Surrogate-model predictions:

[ML-r2SCAN+rVV10] Bi(0001) in contact with Hf-terminated SrHfO3(101) (remark: this method failed a lab check): work of adhesion (at most twice the metal's surface energy) = 0.44 J/m²
[ML-r2SCAN+rVV10] Ga(010) on TeO2(100) (paratellurite structure) (remark: this method failed a lab check): work of adhesion (at most twice the metal's surface energy) = 0.7 J/m²